Estimates, from a fitted model

# ML-estimated bulk modulus K [GPa]; ML-estimated heat of formation [eV/atom]; ML-estimated total thermal conductivity [W/(m K)]
Y3SiBSe8: 60 -1.41 1.01
C2 Eu6 O13: 127 -3.03 3.63
I1 Se1 Tb3: 49.9 -1.36 2.73
Li10 N3 O11 Tl2 V3: 56 -1.88 1.95
Mo3 Nd2 O12: 63 -2.61 2.10
O13 Tb2 Y4 Zr2: 152 -3.88 1.79
Zr0.8Tc0.2Cl2: 30.6 -1.87 2.20
Br8 Cd1 Na6: 18.6 -1.70 0.78
Sn0.37Ge0.63Se: 36.2 -0.36 0.91
H4 Pd1: 44.7 0.10 23.5
FeSb2F12: 24.1 -2.38 1.83
Ce1 P2 Ru2: 116 -1.08 9.9
Rb2Tm3Zn8As9: 48.1 -0.70 1.68
Er0.92Zr0.08: 46.0 -0.07 6.5
O3 Zr2: 182 -3.36 9.0
Co0.85N0.15In3: 76 -0.08 4.98